ML-DFT (r2SCAN) gives orthorhombic V<sub>2</sub>Pd<sub>6</sub>Zn (space group Fmmm, #69) an intrinsic resistivity at 300 K of 35.8 micro-ohm cm. ML-r2SCAN on a learned potential's paths predicts that Sr migration by the interstitial mechanism in Sr6H2PbIClO7 (space group P-1) (charge: 3, path: the easiest) has a migration energy ΔE<sub>m</sub> of 0.87 eV. ML-DFT (r2SCAN) gives Co<sub>0.5</sub>B<sub>0.21</sub>Fe<sub>0.2</sub>Ta<sub>0.09</sub> glass (remark: a learned potential made the glass) a density of 9.39 g/cm3. ML-DFT (r2SCAN) predicts that cubic V<sub>12</sub>CoSn<sub>4</sub>C<sub>3</sub> (space group Pm-3m, #221) has an average linear thermal expansion coefficient at 300 K of 8.2 ppm/K. ML-DFT (r2SCAN) gives a neutral Ga vacancy in Ga2SiO5 (space group P321) (Ga-rich) a formation energy E<sub>f</sub> of 9.87 eV. ML-r2SCAN+rVV10 predicts that amorphous aluminum lutetium oxynitride (Lu/(Al+Lu) = 0.31, N/(N+O) = 0.28) (remark: a learned potential made the glass) has an elastic modulus of 149 GPa. an ML model of the study of adsorption in HSE06+D4 (starting from r2SCAN's structures) predicts that the (0 0 1) facet of monoclinic HfTi<sub>2</sub>Sb (space group C2/m, #12) has a ΔE<sub>ads</sub> of H (HSE06-D4) of -1.49 eV. ML-hybrid DFT (HSE06) predicts that monoclinic Rb<sub>3</sub>LiSb<sub>2</sub>O<sub>5</sub> (space group Cm, #8) has a predicted bandgap energy of 4.04 eV.